Estimated by a model fitted to DFT

| Formula | Space group | System | Method | Remark | Result |
|---|---|---|---|---|---|
| rutile SnO2 | - | Lu substituting for Sn beside an Ag atom occupying a Sn site | surrogate HSE06 | - | binding energy (positive if they attract) (Fermi level at the valence band's top) 0.7 eV |
| HfZrO4 | Pc | one Re atom in place of a host Hf atom as a nearest neighbour of the V_Zr defect, an ordered alloy | estimated HSE06 | - | stabilization energy of the pair in Re_Hf(+1) + v_Zr(-4) → Re_Hf–v_Zr(-3) 0.93 eV |
| alpha-quartz SiO2 | P3221 | Li substituting for Si immediately neighbouring Sc substituting for Si | ML-HSE06 | shallow levels aren't counted | thermodynamic charge transition level (-2/-3) from the valence band 5.02 eV |
| orthorhombic YF3 | - | N interstitial [+3] | ML-r2SCAN | - | migration barrier 1.04 eV |
| diamond cubic Si | Fd-3m | nearest-neighbor pair of an extra, interstitial copper atom and chlorine on the silicon site | ML-HSE06 | - | binding energy of the neutral pair 1.44 eV |
| zinc-blende GaP | - | vacant P site with one Cl atom in an interstitial position as its nearest neighbour | estimated HSE06 | - | association energy for v_P(+1) + Cl_i(+1) → v_P–Cl_i(+2) 1.5 eV |
| bixbyite In2O3 | Ia-3 | H at an interstitial site paired with As substituting for O at nearest-neighbour distance | ML-estimated HSE06 | - | binding energy when E_F lies at mid-gap -0.49 eV |
| rutile GeO2 | - | N occupying one O site adjacent to an interstitial Fe atom | ML-predicted HSE06 | shallow levels aren't counted | charge transition level (+1/0) below the conduction band minimum 0.99 eV |
| zinc-blende GaAs | - | I_As-Sn_Ga pair | ML-estimated HSE06 | - | binding energy (positive if they attract) (Fermi level at mid-gap) -0.86 eV |
| hafnon, HfSiO4 | - | Ti-on-Hf substitution and In substituting for Hf on neighbouring sites | ML-predicted HSE06 | - | pair binding energy (In_Hf(-1) + Ti_Hf(-2) → In_Hf–Ti_Hf(-3)) -0.6 eV |
| hexagonal BN | - | P_B-Y_B complex | estimated HSE06 | - | binding energy for P_B(+2) + Y_B(0) → P_B–Y_B(+2) 0.71 eV |
| C-type Y2O3 | - | 1NN complex of a single Y vacancy with Zn occupying one Y site | ML-HSE06 | - | binding energy of the complex formed via Zn_Y(-1) + v_Y(-2) → Zn_Y–v_Y(-3) 0.3 eV |
| sapphire (Al2O3) | - | complex of Cl on the O site and an extra, interstitial O atom | estimated HSE06 | - | binding energy (positive if they attract) (Cl_O(+1) + O_i(-2) → Cl_O–O_i(-1)) 1.58 eV |
| anatase TiO2 | - | Zn on Ti's site next to interstitial Co | estimated HSE06 | shallow levels aren't counted | location of ε(0/-1) above the valence band edge 3.08 eV |
| zinc-blende ZnTe | - | C replacing a Te atom paired with Ge at a Zn site | ML-estimated HSE06 | - | binding energy for C_Te(-2) + Ge_Zn(0) → C_Te–Ge_Zn(-2) 0.32 eV |
| HfO2 | Pca21 | first-neighbour pair formed by substitutional Be on the Hf site and Br on the O sublattice | ML-HSE06 | - | binding energy associated with Be_Hf(-2) + Br_O(-1) → Be_Hf–Br_O(-3) 1.2 eV |
| MgO | - | Ge(Mg) diffusing via V(Mg) with charge 0, rock-salt | ML-r2SCAN | - | migration barrier 2.57 eV |
| monoclinic ZrO2 | - | nearest-neighbor pair of hafnium substituting for zirconium and iron in place of one zirconium atom | ML-predicted HSE06 | shallow levels aren't counted | thermodynamic -1/-2 level above the valence band 3.36 eV |
| 4H-SiC | - | Zn on Si's site next to interstitial F | estimated HSE06 | - | binding energy (positive if they attract) (Zn_Si(-2) + F_i(-1) → Zn_Si–F_i(-3)) -0.76 eV |
| cubic Sc2O3 | - | nearest-neighbour pair of substitutional Ga on the O site and Hf occupying one Sc site | ML-estimated HSE06 | shallow levels aren't counted | E(0/-1) − E_VBM 4.25 eV |
| ZrSiO4 | I41/amd | migration of interstitial indium, zircon-type, charge +3 | estimated HSE06 | - | energy barrier for diffusion (excluding formation) 0.41 eV |
| wurtzite AlN | - | single Zr atom replacing Al adjacent to the Ni_Al substitutional defect | estimated HSE06 | - | binding energy for all-neutral constituents 3.77 eV |
| zinc-blende SiGe | - | O on Si's site next to Sn on Si's site, an ordered alloy | ML-predicted HSE06 | - | binding energy for E_F pinned at the valence band's top 0.22 eV |
| β-Si3N4 | - | nearest-neighbour pair of K substituting for Si and In at a site normally held by Si | ML-predicted HSE06 | shallow levels aren't counted | ε(-2/-3) above the valence band maximum 2.92 eV |